These calculated values have been blurred a little, so none is exact.

The approximate PBE0 prediction for the metastable (+/0) donor level above the valence band of a fluorine-for-oxygen substitution in hexagonal GeO2 is 4.78 eV.
According to approximate r²SCAN (VASP, relaxed, force limit: 0.01), the ΔE_seg (bulk reference) for germanium contacted by amorphous Ti0.50Ge0.50 (sample 1) with B in place of Ge at site 2 of plane 2 (4 neighboring Ge atoms) equals 0.22 eV.
The predicted migration energy for two-dimensional diffusion in the (0 0 1) plane for sodium interstitial migration in 4H-SiC (q=+1), using approximate HSE06, is about 2.91 eV.
Entry for a beryllium-for-aluminum substitution next to a sulfur-for-nitrogen substitution in w-AlN: approximate HSE06 Eb (neutral pair from neutral constituents, positive means attraction) = about 5.65 eV.
[approximate r²SCAN+rVV10 with HSE06 band edges] The valence band discontinuity ΔEv (positive if higher in Al2O3) for R-3c Al2O3(01-12) grown on P-4m2 HgCdTe2(100) [zincblende (110)] is -2.71 eV.
With exchange and correlation described by approximate r²SCAN, the Eb ((C_Si–O_N)^{3-} formed from C_Si^{2-} + O_N^{-}, positive means attraction) for a carbon-for-silicon substitution next to an oxygen-for-nitrogen substitution in β-Si3N4 (remark: some electrons of C_Si–O_N(-3) may be the host's own; the host may rearrange around O_N(-1)) is about 1.47 eV.
For reference, the approximate r²SCAN (2+/0) transition level above the valence band for a zinc-for-gallium substitution next to a native gallium interstitial in wurtzite GaN (P63mc) (remark: Zn_Ga–Ga_i(+2) has rearranged away from the named sites; Zn_Ga–Ga_i(0) has rearranged away from the named sites) is about 2.3 eV.
The approximate dielectric-dependent hybrid+SOC functional places the conduction band discontinuity ΔEc (positive if higher in β-Al0.25Ga1.75O3) for the β-Ga0.5Al1.5O3/β-Ga1.75Al0.25O3 interface grown on β-Al1.5Ga0.5O3(010) at about -1.36 eV.
Modelling a substitutional beryllium atom next to a substitutional beryllium atom in cubic diamond (C) with approximate HSE06, one finds that the Eb (EF at the CBM, positive means attraction) is -3.4 eV.
Checked the approximate HSE06 Eb (neutral pair from neutral constituents, positive means attraction) for S on P's site next to S on P's site in zinc-blende GaP (F-43m) (remark: the host may rearrange around S_P–S_P(0)) and got about 0.6 eV.
The shift in band alignment of In0.5Ga0.5P with respect to GaAs that approximate r²SCAN assigns to Bi in place of As or P at the interface of In0.5Ga0.5P on GaAs(001) (1.56×10¹⁴ per cm²) is 0.0 eV.
In the approximate r²SCAN description of a carbon-for-boron substitution next to a magnesium-for-boron substitution in zinc-blende BN, the ΔE relative to the closest pair (lowest found, q = 0, d = 3.61 Å) is 0.22 eV.
The approximate r²SCAN+rVV10 with HSE06 band edges hole Schottky barrier for Pnma SrRuO3(101) on F-43m BN(100) (remark: this method failed a lab check: a barrier's change between two metals on one substrate) is about 1.45 eV.
